crystal, symmetry, method, imaginary part of the interband dielectric function at 0.5 eV
Sr₃Mg₂TaGa₂Pt₁₃, "C2/m, monoclinic", ML-r2SCAN meta-GGA, 64